Estimated by a model fitted to DFT

We ran ML-r2SCAN+rVV10 on rhombohedral Ge<sub>4</sub>As<sub>2</sub>Te<sub>7</sub>(0001)/orthorhombic CaSO<sub>4</sub>(100) and found that its work of separation is 0.3 J/m².
We ran ML-r2SCAN+rVV10 on R-3m NaTmS2(10-14) on I-42d ZnSiAs2(110) and found that its work of separation is 0.7 J/m².
When Fm-3m Ag(110) on Ia-3 Sc2O3(110) is calculated with ML-r2SCAN+rVV10 (remark: this method failed a lab check: work of separation), the work of separation is 0.9 J/m².
When cubic Ca(110)/hexagonal WB<sub>2</sub>(0001) is calculated with ML-r2SCAN+rVV10, the work of separation is 2.5 J/m².
We ran ML-r2SCAN+rVV10 on cubic Mo<sub>3</sub>Ga(100)/4H-CdBr<sub>2</sub>(0001) (remark: this method failed a lab check: work of separation) and found that its work of separation is 0.6 J/m².
When cubic Laves phase ScNi<sub>2</sub>(100)/tetragonal FeF<sub>2</sub>(001) is calculated with ML-r2SCAN+rVV10 (remark: this method failed a lab check: work of separation), the work of separation is 3.3 J/m².
When cubic TlBr(110)/orthorhombic SrHfO<sub>3</sub>(010) is calculated with ML-r2SCAN+rVV10, the work of separation is 0.8 J/m².
We ran ML-r2SCAN+rVV10 on Pnma HfSi(110) on Im-3m Mo(110) and found that its work of separation is 4.1 J/m².